Estimates, from a fitted model

# ML-estimated bandgap [electron-volts]; ML-estimated thermal conductivity λ [W/(m K)]
MgZr0.11Ti0.89O3, 3.9, 4.26
Mg3Si8B50, 2.3, 20.6
BaTi4N6, 1.4, 4.35
Cr0.2S0.8O3, 2.7, 2.55
orthorhombic Mg1.5Zn1.5V2H8O12 [Pnma, no. 62], 3.3, 1.94
orthorhombic BaZnGeO4 [Ama2, no. 40], 4.9, 2.57
AgAlSiO4, 4.5, 2.05
RbNa2H4Br3O2, 5.5, 0.80